Output of a DFT surrogate for real and hypothetical materials:

| Formula | Space group | Case | Method | Remark | Result |
|---|---|---|---|---|---|
| glassy Fe-Sc-B (26 at.% Sc and 11 at.% B, balance Fe) | - | - | ML-DFT (r2SCAN) | a learned potential made the glass | mass density 5.69 g/cm³ |
| Li2Mg2Nb5Ir5Fe4Ga2 | No. 44 | - | ML-hybrid DFT (HSE06) | - | estimated energy band gap 0.94 eV |
| C10H22P4O8 | No. 1 | - | ML-r²SCAN+rVV10 | - | hole eff. mass 8.5 m₀ |
| Sn3Ga3Ge2SbO14 | No. 150 | vacancy-mediated Sn self-diffusion, ion charge: 2, path: the easiest | ML-r²SCAN on a learned potential's paths | - | migration energy ΔEm 1.50 eV |
| Rh(111) on top of Ca-terminated CaZrO3(010) (orthorhombic perovskite type) | - | - | ML-r²SCAN+rVV10 | this method failed a lab check | work of interfacial separation per unit area 1.33 J m⁻² |
| LiFe3Co3P4 | No. 187 | - | ML-DFT (PBEsol) | - | estimated energy band gap 0.00 eV |
| RbAg2H2S8 | No. 1 | - | ML-hybrid DFT (HSE06) | - | electronic dielectric constant 4.70 |
| amorphous ZrO2/crystalline Tc3Pt interface, with 2 interfacial O atoms per nm² | - | - | ML-DFT (r2SCAN) | a learned potential made the glass | unrelaxed work of separation 2.42 J m⁻² |
| CaScBO4 | No. 62 | - | ML-hybrid DFT (HSE06) | - | estimated energy band gap 6.12 eV |
| TbRh5Ga2(110) slab | No. 139 | - | ML-RPBE | - | ΔE_H (RPBE) -0.63 eV |
| film of LaMg2(100) on cubic GeTe(110) | - | - | ML-r²SCAN+rVV10 | this method failed a lab check | interface separation energy 1.97 J m⁻² |
| Ti6Al2Zn5Ir | No. 100 | - | ML-DFT (r2SCAN) | - | estimated energy band gap 0.00 eV |
| SrV2O6 | No. 12 | interchange of one Sr atom and one V atom, charge: 0 | ML-DFT (r2SCAN) | - | formation energy of a close antisite pair 4.50 eV |
| amorphous La0.8Nb0.2O1.7 on a 4H-SiC substrate | - | - | ML-r²SCAN with hybrid band edges | a learned potential made the glass; this method failed a lab check | CBO (La0.8Nb0.2O1.7 relative to 4H-SiC) 0.13 eV |
| film of LuPO4(100) on SrNb2O6(011) | - | - | ML-r²SCAN+rVV10 with HSE06 band edges | - | VBO (LuPO4 relative to SrNb2O6) -0.93 eV |
| In0.1875Al0.8125As0.9375Sb0.0625/AlxGa1−xAs (x = 0.625) interface, (001) orientation, at the in-plane lattice constant of GaAs0.375Sb0.625 | - | - | ML-HSE06 with spin–orbit coupling | this method failed a lab check | CBO (Al0.625Ga0.375As relative to In0.1875Al0.8125As0.9375Sb0.0625) -0.07 eV |
| BaCoNbO5 | No. 15 | - | ML-r²SCAN+U | - | formation energy per atom -2.55 eV/atom |
| HfSiS/ZrS2 monolayer contact | - | - | ML-r²SCAN+rVV10 with HSE06 band edges | this method failed a lab check | ΦBn 0.26 eV |
| Zn3RuO5 | Pmc21 | - | ML-hybrid DFT (HSE06) | - | formation energy per atom -1.33 eV/atom |
| PbTiO3/BaTixSn1−xO3 (x = 0.75) interface, (001) orientation, at the in-plane lattice constant of SrZr0.5Ti0.5O3 | - | - | an ML model of a dielectric-dependent hybrid with spin–orbit coupling | this method failed a lab check | CBO (BaTi0.75Sn0.25O3 relative to PbTiO3) 0.06 eV |
| Ca2Pt3NiAl4 | No. 115 | - | ML-DFT (r2SCAN) | - | formation energy per atom -0.94 eV/atom |
| Cu2ZnGeS4 | No. 121 | vacancy on the S sublattice, growth conditions giving the lowest defect formation energy | ML-r²SCAN with HSE06 band edges | further charges may be stable | energy of defect formation with the Fermi level at the gap centre 1.56 eV |
| CaRh2Si2 | No. 139 | - | ML-DFT (r2SCAN) | - | plasma frequency 4.45 eV |
| InAs1−xPx (x = 0.875)/AlSb interface, (001) orientation, at the in-plane lattice constant of InAs | - | - | ML-HSE06 with spin–orbit coupling | this method failed a lab check | CBO (AlSb relative to InAs0.125P0.875) 0.99 eV |
| La2NbCu | No. 11 | - | ML-DFT (r2SCAN) | - | plasma frequency 2.96 eV |
| interface between NiAl and AlN(0001) | - | - | ML-DFT (r2SCAN) | - | interface energy 2.28 J m⁻² |
| glassy Ta-B-Zr (33 at.% B and 6 at.% Zr, balance Ta) | - | - | ML-DFT (r2SCAN) | a learned potential made the glass | formation energy relative to the pure elements -0.23 eV/atom |
| ZrBi on 6H-SiC(000-1) | - | - | ML-r²SCAN with HSE06 band edges | this method failed a lab check | ΦBn 1.22 eV |
| Sc2RhAl3 | No. 166 | - | ML-DFT (r2SCAN) | - | compression modulus 118 GPa |
| Zn | No. 213 | isolated S impurity | ML-DFT (r2SCAN) | - | heat of solution with respect to the pure elemental solute 0.49 eV |
| Rb2LiErBr6 | No. 225 | - | ML-hybrid DFT (HSE06) | 4f levels left out | estimated energy band gap 5.47 eV |
| YAgOS(001) slab | No. 129 | - | ML-DFT (r2SCAN) | - | IP 5.22 eV |